Machine-learning estimates for materials that may not exist:

Q: What does ML-r2SCAN+rVV10 give for the (210) surface of AcBrCl2 [Pm]?
A: The surface formation energy is 0.37 J/m².

Q: What does ML-DFT-HSE06 give for CsNdRbS$_4$Y [Pmma] (remark: 4f levels left out)?
A: The estimated energy band gap is 3.03 eV.

Q: What does ML-HSE06 with spin–orbit coupling give for MgS0.8125Se0.1875/AlAs0.375P0.625 on AlAs0.4375P0.5625(001) (remark: this method failed a lab check)?
A: The band offset VBM(MgS$_{0.8125}$Se$_{0.1875}$) − VBM(AlAs$_{0.375}$P$_{0.625}$) is -1.60 eV.

Q: What does ML-DFT-r2SCAN give for Li$_4$O$_7$V$_2$ [C2/m]?
A: The electron effective mass is 7.1 m₀.

Task: estimate the ML model of a learned potential result for amorphous Al51Si34Mg8Sc7 oxide.
Answer: mass density (ρ) 2.69 g/cm³

Task: estimate the ML-DFT-r2SCAN result for the Eu/CdSe(000$\bar{1}$) interface.
Answer: interfacial energy γ -4.57 J/m²

Task: estimate the ML-DFT-r2SCAN result for silver arsenate [C2/c].
Answer: effective mass of holes 1.87 m₀

Task: estimate the ML-HSE06 with spin–orbit coupling result for AlAs/In0.8125Al0.1875As on InP(110) (remark: this method failed a lab check).
Answer: band offset VBM(AlAs) − VBM(In$_{0.8125}$Al$_{0.1875}$As) -0.42 eV

Q: What does ML-DFT-r2SCAN give for a (11$\bar{2}$0)-oriented Au$_{18}$Cu$_3$GaLiMgMn$_4$ surface [P6$_3$mc]?
A: The surface formation energy is 1.04 J/m².

Q: What does ML-DFT-r2SCAN give for a (211)-oriented CdO$_6$SrTi$_2$ surface [Fm$\bar{3}$m]?
A: The E$_{vac}$ − E$_{VBM}$ is 6.59 eV.

Q: What does an ML model of a dielectric-dependent hybrid with spin–orbit coupling give for La0.5Y0.5ScO3/PbHfO3 on K0.5Na0.5TaO3(001) (remark: this method failed a lab check)?
A: The band offset CBM(PbHfO$_3$) − CBM(La$_{0.5}$Y$_{0.5}$ScO$_3$) is -2.58 eV.

Task: estimate the ML-DFT-r2SCAN result for K2PuNpF10 [Cc].
Answer: formation enthalpy -3.73 eV atom⁻¹